Machine-learning estimates, not calculations

estimated r2SCAN+rVV10 predicts that a film of rhombohedral Ti8C5(0001) on B2 ErMg(111) has a work of separation (WoS) of 3.2 J m-2.
estimated r2SCAN+rVV10 gives Fm-3m SnTe(100) on Fm-3m PbSe(100) a work of separation (WoS) of 0.7 J m-2.